Learned estimates of DFT results (not simulated directly)

[ML-r²SCAN+rVV10] a-Ge–Sb–Se (33 at.% Ge, 27 at.% Sb and 40 at.% Se) (remark: a learned potential made the glass): mean coordination number = 3.0
[ML-r2SCAN meta-GGA] rhombohedral SrY₂Ag₂In₇ [R3̄m, No. 166]: mean sound velocity v_m = 2.34 km s⁻¹